Calculated results with some random noise added

With approximate HSE06, we obtain for a single Zn atom replacing Al immediately neighbouring Ga occupying one Al site in wurtzite AlN a binding energy (positive if they attract) (Ga_Al(0) + Zn_Al(-1) → Ga_Al–Zn_Al(-1)) of -0.03 eV.
Calculations on a complex of sulfur replacing an oxygen atom and a tungsten atom occupying a hafnium site in monoclinic HfO2 (P21/c) with approximate HSE06 (remark: some electrons of S_O–W_Hf(-4) may be the host's own; some electrons of W_Hf(-3) may be the host's own; a level of S_O–W_Hf may be missing) yield a binding energy associated with S_O(-1) + W_Hf(-3) → S_O–W_Hf(-4) of 2.36 eV.
With approximate HSE06, we obtain for the nearest-neighbour pair of a single F atom replacing O and one N atom in place of a host O atom in rhombohedral LaAlO3 a binding energy of the neutral pair of 3.41 eV.
Calculations on the Be_Ga substitutional defect and Fe substituting for Ga on neighbouring sites in β-Ga2O3 with approximate HSE06 yield a binding energy (positive if they attract) (Fermi level at mid-gap) of 0.19 eV.
Calculations on the nearest-neighbour configuration of a vacancy on the Sn sublattice and substitutional K on the Sn site in litharge-type SnO with approximate HSE06 yield a binding energy (positive if they attract) (between neutral defects) of -0.04 eV.
With approximate HSE06, we obtain for N on Se's site next to a vacancy of Se in zinc-blende ZnSe a defect-pair binding energy for N_Se(-1) + v_Se(+2) → N_Se–v_Se(+1) of 1.17 eV.
Calculations on N substituting for O adjacent to substitutional Y on the Hf site in Hf0.5Zr0.5O2 in hafnia's polar orthorhombic form, with Hf and Zr in alternate (001) planes with approximate HSE06 yield a binding energy (Fermi level at mid-gap) of -0.4 eV.
With approximate HSE06, we obtain for the nearest-neighbour pair of a single C atom replacing Si and a single H interstitial in 4H-SiC (P63mc) a binding energy in the neutral charge state of 2.56 eV.
Calculations on Sn on C's site next to interstitial C in C (Fd-3m) with approximate HSE06 (remark: Sn_C–C_i(0) may not be converged) yield a charge-neutral pair binding energy of 2.32 eV.
With approximate HSE06, we obtain for a nearest-neighbor pair of interstitial O and C replacing a N atom in β-Si3N4 an energy lowering upon pairing, C_N(-1) + O_i(0) → C_N–O_i(-1) of 2.34 eV.
Calculations on a nearest-neighbor pair of a vacancy on the oxygen site and hafnium at a zirconium site in monoclinic ZrO2 (P21/c) with approximate HSE06 yield a neutral binding energy of -0.47 eV.
With approximate HSE06, we obtain for a nearest-neighbor pair of a vacant oxygen site and a vacancy on the beryllium site in wurtzite BeO (P63mc) (remark: v_Be–v_O(-4) is lower with its parts further apart; v_Be–v_O(-4) may not be converged) a stabilization energy of the pair in v_Be(-2) + v_O(-2) → v_Be–v_O(-4) of -1.56 eV.